A fitted model's guesses for known or invented materials (not simulated directly):

When MgSc2Ti4Zn9In2 (space group P21/m) is calculated with ML-DFT (r2SCAN), the perceptual lightness L* is 77.2.
We ran ML-r2SCAN+rVV10 on Ho$_5$SbSe$_4$ (space group No. 6) and found that its perceptual lightness L* is 53.3.
We ran ML-r2SCAN+rVV10 on In$_2$SnSe$_4$ (space group No. 12) and found that its perceptual lightness L* is 66.8.
When Mg$_2$SeSi (space group No. 11) is calculated with ML-DFT (r2SCAN), the perceptual lightness L* is 66.4.
We ran ML-DFT (r2SCAN) on V$_2$Pd$_3$Au$_2$ (space group No. 12) and found that its perceptual lightness L* is 81.4.
We ran ML-DFT (r2SCAN) on MgFe$_2$Ga (space group No. 225) and found that its perceptual lightness L* is 77.2.
We ran ML-DFT (r2SCAN) on Mn2NbIn (space group I4/mmm) and found that its perceptual lightness L* is 76.3.
When Zr2RhSn (space group Amm2) is calculated with ML-DFT (r2SCAN), the perceptual lightness L* is 77.1.